| formula | symmetry | system | method | remark | result |
|---|---|---|---|---|---|
| tungsten platinum phosphide (WPt5P3) | Amm2, no. 38 | - | ML-r2SCAN | - | net moment 0.000 μB/atom |
| Ag2BeGeSe4 | I-4, no. 82 | germanium-on-beryllium antisite defect, in the growth that favours it most | ML-r2SCAN with HSE06 band edges | further charges may be stable | formation energy with Fermi level at valence band top (charge +1) 0.37 eV |